Approximate values from a learned model for known or invented materials (not simulated directly).

CuMnFeS4 [P4122], (2 1 0)-oriented surface / an ML model of the study of adsorption in HSE06 (starting from r2SCAN's structures) / ΔE_ads(HCOO) at the HSE06 level -0.82 eV
AcAl3 [Fm-3m], (110) surface / ML-RPBE / *CO adsorption energy ΔE from RPBE -0.83 eV
FeCuAsI [P21/m], (1 0 -1)-oriented surface / an ML model of the study of adsorption in HSE06 (starting from r2SCAN's structures) / carbon adsorption energy calculated with the HSE06 hybrid functional 4.02 eV
ScTcO4 [I41md], (1 0 0)-oriented surface / ML-BEEF-vdW, on RPBE's structures / adsorption energy ΔE_C calculated with the BEEF-vdW functional 3.77 eV